Estimates, from a fitted model

# ML-estimated band gap [eV]; ML-estimated compression modulus [GPa]
MgCr1.9In0.1Te4 0.72 53
BaHgSiS4 3.4 36.2
Cs0.9Li0.1F 9.4 24.8
BaTbAgTe3 1.4 37.9
Al0.25Ga1.75Se3 2.4 44.0
rhombohedral SiB4 (space group R-3m) 1.9 172
Sn0.11TePb0.89 0.20 41.3
Nd2Ga2GeO8 (space group C2/m) 4.8 142
SrSbCO5 4.3 74
K0.2Rb0.8TbSe4 1.7 34.8
Ca2P3O8 6.5 66
Zn0.95Hg0.05S 3.2 76
NaZn2BCl2O3 6.2 30.6
Tl2Te4Ge 0.55 19.9
TbTmV2O8 3.5 132
V3FeO9 1.7 65